Machine-learning estimates, not calculations

When the cubic Co₂MnSi(110)/orthorhombic Nb₂B₃(010) interface is calculated with ML-predicted r2SCAN+rVV10, the work of separation is 4.13 J/m².

When the hexagonal Zr₅Al₃C(0001)/fcc Rh(111) interface is calculated with ML-predicted r2SCAN+rVV10, the work of separation is 4.87 J/m².

When the marcasite-type NiSb₂(101)/cubic KBr(100) interface is calculated with ML-predicted r2SCAN+rVV10 (remark: this method failed a lab check: work of separation), the work of separation is 0.28 J/m².

We ran ML-predicted r2SCAN+rVV10 on a Cu(001) coating on LiCl(001) (remark: this method failed a lab check: a work of adhesion's change between two substrates) and found that its work of separation is 0.41 J/m².

We ran ML-predicted r2SCAN+rVV10 on a CuZn(110) coating on RuO₂(110) (remark: this method has passed no lab check, and failed one on pairs that react) and found that its work of separation is 2.01 J/m².

When the orthorhombic CuTe(001)/orthorhombic Ag₂GeS₃(010) interface is calculated with ML-predicted r2SCAN+rVV10 (remark: this method failed a lab check: work of separation), the work of separation is 0.33 J/m².

We ran ML-predicted r2SCAN+rVV10 on Pnma LaRhO3(100) on R-3 CaSnO3(10-14) and found that its work of separation is 2.23 J/m².

We ran ML-predicted r2SCAN+rVV10 on Fm-3m TiC(100) on I-42d ZnSnSb2(110) (remark: this method failed a lab check: work of separation) and found that its work of separation is 1.1 J/m².

We ran ML-predicted r2SCAN+rVV10 on the fcc Ag(100)/orthorhombic InVO₄(001) interface (remark: this method failed a lab check: work of separation) and found that its work of separation is 1.66 J/m².

When Al3Sc(111) on Si-ended W5Si3(110) (W5Si3 structure) is calculated with ML-predicted r2SCAN+rVV10 (remark: this method has passed no lab check, and failed one on pairs that react), the work of separation is 2.39 J/m².

We ran ML-predicted r2SCAN+rVV10 on I-42d CuInS2(110) on P-4m2 CdZnTe2(100) [zincblende (110)] and found that its work of separation is 0.39 J/m².

When Fm-3m Cu(110) on Fd-3m LaNi2(100) is calculated with ML-predicted r2SCAN+rVV10, the work of separation is 3.12 J/m².

When the cubic YZn(110)/1T-PdTe₂(0001) interface is calculated with ML-predicted r2SCAN+rVV10, the work of separation is 2.25 J/m².

We ran ML-predicted r2SCAN+rVV10 on a Pt₃Sn(111) coating on LiCl(001) (remark: this method failed a lab check: a work of adhesion's change between two substrates) and found that its work of separation is 0.41 J/m².

When the C15 ZrW₂(110)/tetragonal CuGaSe₂(110) interface is calculated with ML-predicted r2SCAN+rVV10 (remark: this method failed a lab check: work of separation), the work of separation is 3.08 J/m².

When a Pb(111) coating on TiAl-ended Ti₃AlC(001) is calculated with ML-predicted r2SCAN+rVV10 (remark: this method has passed no lab check, and failed one on pairs that react), the work of separation is 1.69 J/m².

We ran ML-predicted r2SCAN+rVV10 on Pm-3m ZrRh3(110) on Pbam Ca2SnO4(101) (remark: this method failed a lab check: work of separation) and found that its work of separation is 2.13 J/m².

When the rhombohedral Bi₃Se₄(0001)/hexagonal Al₅C₃N(0001) interface is calculated with ML-predicted r2SCAN+rVV10 (remark: this method failed a lab check: work of separation), the work of separation is 0.36 J/m².

When the monoclinic Pt₅Se₄(001)/cubic HfC(100) interface is calculated with ML-predicted r2SCAN+rVV10, the work of separation is 1.56 J/m².

When the orthorhombic W₂C(101)/orthorhombic Nb₅B₆(010) interface is calculated with ML-predicted r2SCAN+rVV10, the work of separation is 4.59 J/m².

We ran ML-predicted r2SCAN+rVV10 on the hexagonal Ta₃AlC₂(0001)/cubic Ca(111) interface and found that its work of separation is 2.7 J/m².

When Ag(001) on Y2Si2O7(110) (thortveitite structure) is calculated with ML-predicted r2SCAN+rVV10 (remark: this method failed a lab check: a work of adhesion's change between two substrates), the work of separation is 0.74 J/m².

When the orthorhombic ZrGe₂(010)/pyroxene-type BiGaO₃(001) interface is calculated with ML-predicted r2SCAN+rVV10 (remark: this method failed a lab check: work of separation), the work of separation is 1.51 J/m².

We ran ML-predicted r2SCAN+rVV10 on P63/mmc Ta2AlC(0001) on P-421c Pd4Se(001) and found that its work of separation is 5.27 J/m².